Estimated by a model fitted to DFT

surrogate HSE06 run on 4H-SiC (space group P63mc), interstitial Cu next to interstitial F finished: binding energy Eb for Cu_i^{+} + F_i^{+} → (Cu_i–F_i)^{2+} (energy cost of separating the pair) = 0.08 eV
surrogate HSE06 run on GaAs (space group F-43m), Fe migration by the vacancy mechanism, zinc-blende, on Ga's site, paired with a vacancy of Ga, charge -3 finished: migration barrier = 2.05 eV